# Predictions of a model fitted to DFT for possibly hypothetical materials

| formula | theory | density [g/cm3] |
|---|---|---|
| non-crystalline silicon lanthanum oxynitride (Si0.54La0.46O1.377N0.262) | an ML model of a learned potential | 4.6 |
| non-crystalline Si0.49Al0.26Mg0.25O1.62 | an ML model of a learned potential | 2.5 |